Table 1. Selected properties of Ni2B5ClO9. ML-estimated band gap energy: 4.27 eV

Datasheet — Cs₁.₇Li₀.₃SnP₂Se₆
ML-estimated band gap ........ 3.07 eV

"monoclinic NaCa₂Sb₃O₁₀ (P2₁/m)","ML-estimated band gap","4.04 electron volts"

Subject: RbHgBi₀.₄Sb₀.₆Se₃ ML-estimated energy gap
Hi, the value is 1.43 eV.

Key facts about Bi₁.₆Sb₀.₄SI₂O₁₁
• ML-estimated band gap: 3.65 electron volts

K₀.₉₉Na₀.₀₁EuSiS₄ — ML-estimated energy gap: 1.7 eV

RbAg₅(PTe₄)₂ has a room-temperature ML-estimated energy gap of 1.0 eV.

As a reference point, Ag2ZnGeS4 has an ML-estimated E_g of 2.82 eV.